Surrogate-model predictions

At the ML-predicted HSE06 level, a nearest-neighbor pair of a nitrogen vacancy and chlorine in place of one nitrogen atom in wurtzite GaN (remark: shallow levels aren't counted) shows a distance of the +1/0 level below the conduction band of 0.07 eV.

At the estimated HSE06 level, the nearest-neighbour configuration of substitutional Ta on the Hf site and Sc on the Hf sublattice in polar orthorhombic HfO2 (remark: shallow levels aren't counted) shows a transition level below conduction band (-1/-2) of 0.73 eV.